NpTe$_{3}$ in Cmcm, #63 by ML-DFT (PBEsol) → electron-phonon resistivity at 300 K 50 μΩ cm
SrHg2In2 in I4/mmm by ML-DFT (r2SCAN) → electron-phonon resistivity at 300 K 19.9 μΩ cm
Sc$_{2}$Ti$_{3}$V$_{3}$N$_{8}$ in I4$_{1}$22, #98 by ML-DFT (r2SCAN) → electron-phonon resistivity at 300 K 66 μΩ cm
RaTi$_{2}$Sb$_{2}$ in I4/mmm, #139 by ML-DFT (r2SCAN) → electron-phonon resistivity at 300 K 90 μΩ cm
HfZr$_{2}$O in P3m1, #156 by ML-PBEsol + SOC → electron-phonon resistivity at 300 K 40.6 μΩ cm
Mg$_{8}$InC$_{4}$ in C2/m, #12 by ML-DFT (r2SCAN) → electron-phonon resistivity at 300 K 20.2 μΩ cm
Cu$_{2}$CTe$_{3}$ in P1, #1 by ML-DFT (r2SCAN) → electron-phonon resistivity at 300 K 61 μΩ cm
Sr2Y5Mg3 in R-3m by ML-DFT (r2SCAN) → electron-phonon resistivity at 300 K 106 μΩ cm
Ti$_{5}$Ta$_{7}$C$_{8}$ in R3m, #160 by ML-DFT (r2SCAN) → electron-phonon resistivity at 300 K 30.9 μΩ cm
WMn in Immm, #71 by ML-PBEsol + SOC → electron-phonon resistivity at 300 K 42.6 μΩ cm
Rh$_{4}$GaSi$_{3}$ in R3, #146 by ML-DFT (r2SCAN) → electron-phonon resistivity at 300 K 56 μΩ cm
VCrSi$_{4}$ in P2, #3 by ML-DFT (r2SCAN) → electron-phonon resistivity at 300 K 66 μΩ cm
Ho$_{2}$IrLi in Cmmm, #65 by ML-DFT (PBEsol) → electron-phonon resistivity at 300 K 29.5 μΩ cm
Ni₄TmAs₂ in P4₂/mnm, no. 136 by ML-DFT (r2SCAN) → electron-phonon resistivity at 300 K 37.6 μΩ cm
BaNiSi in I41md by ML-PBEsol + SOC → electron-phonon resistivity at 300 K 84 μΩ cm
TaCr$_{5}$Si$_{3}$ in P6$_{3}$/mmc, #194 by ML-DFT (PBEsol) → electron-phonon resistivity at 300 K 82 μΩ cm